Surrogate-model predictions for known or invented materials:

Q: What does ML-DFT-HSE06 give for orthorhombic SrCaSi in Pnma, No. 62?
A: The bandgap calculated with spin–orbit coupling (SOC) is 0.89 eV.